Surrogate-model predictions for real and hypothetical materials (not first-principles results)

Zn0.8125Mg0.1875Te/Hg0.5Cd0.5Se0.625Te0.375 on CdS0.4375Te0.5625(001)
functional: ML-HSE06 with spin–orbit coupling
remark: this method failed a lab check
conduction-band edge of Hg$_{0.5}$Cd$_{0.5}$Se$_{0.625}$Te$_{0.375}$ above that of Zn$_{0.8125}$Mg$_{0.1875}$Te: -1.58 eV

glassy Nb-B-O (cation ratio Nb:B = 89:11)
functional: ML-r2SCAN with HSE06's shift
remark: a learned potential made the glass; this method failed a lab check
predicted Tauc band gap: 4.16 eV

In$_x$Ga$_{1-x}$Sb (x = 0.1875)/InAs heterostructure, pseudomorphic on GaSb(001)
functional: ML-HSE06 with spin–orbit coupling
remark: this method failed a lab check
valence-band edge of In$_{0.1875}$Ga$_{0.8125}$Sb above that of InAs: 0.64 eV

Rh(100) (Fm$\bar{3}$m)/CdCl$_2$(0001) (R$\bar{3}$m)
functional: ML-r2SCAN+rVV10 with HSE06 band edges
remark: this method failed a lab check
electron injection barrier: 0.62 eV

Cr$_2$Ni$_6$Pd (100) surface (#12)
functional: ML-RPBE
E$_{ads}$ of OOH (RPBE): 3.00 eV

melt-quenched amorphous Fe-Mo-Si (27 at.% Mo and 9 at.% Si, balance Fe)
functional: ML-r²SCAN
remark: a learned potential made the glass
volumetric mass density: 8.22 g cm⁻³

Y$_4$Ag$_3$Au$_2$ (#164)
functional: ML-r²SCAN
E$_f$: -0.51 eV atom⁻¹

Si$_{1-x}$Ge$_x$ (x = 0.75)/MgS$_{1-x}$Se$_x$ (x = 0.5) heterostructure, pseudomorphic on Si$_{0.25}$Ge$_{0.75}$(001)
functional: ML-HSE06 with spin–orbit coupling
remark: this method failed a lab check
valence-band edge of Si$_{0.25}$Ge$_{0.75}$ above that of MgS$_{0.5}$Se$_{0.5}$: 2.29 eV

monolayer MoSSe (Se side down) on Au(100)
functional: ML-r2SCAN+rVV10 with HSE06 band edges
remark: this method failed a lab check
electron injection barrier: 0.94 eV

C$_4$H$_4$KV$_3$O$_5$ (#14)
functional: ML-r2SCAN+rVV10
hole effective mass m$_h$*: 5.4 m₀

glassy Si$_{18.2}$Ti$_{14.4}$Al$_{2.5}$O$_{57.2}$N$_{7.8}$
functional: ML-HSE06
remark: a learned potential made the glass
predicted band gap including tail states: 3.49 eV

Sr$_3$Pt$_7$Os$_2$ (#166)
functional: ML-r²SCAN
E$_f$: -0.59 eV atom⁻¹

In$_x$Ga$_{1-x}$P (x = 0.4375)/AlAs$_{0.4375}$P$_{0.1875}$Sb$_{0.375}$ heterostructure, pseudomorphic on GaAs(001)
functional: ML-HSE06 with spin–orbit coupling
remark: this method failed a lab check
valence-band edge of In$_{0.4375}$Ga$_{0.5625}$P above that of AlAs$_{0.4375}$P$_{0.1875}$Sb$_{0.375}$: -0.56 eV

glassy Te-Al-Mg (18 at.% Al and 12 at.% Mg, balance Te)
functional: ML-r²SCAN
remark: a learned potential made the glass
zero-frequency dielectric constant: 17.5

single-layer MoSSe (Se side down) contacted by VS$_2$
functional: ML-r2SCAN+rVV10 with HSE06 band edges
remark: this method failed a lab check
electron injection barrier: 1.66 eV

glassy phosphorus gallium tungsten oxide (P$_{0.57}$Ga$_{0.23}$W$_{0.2}$O$_{2.37}$)
functional: ML-r²SCAN
remark: a learned potential made the glass
zero-frequency dielectric constant: 6.38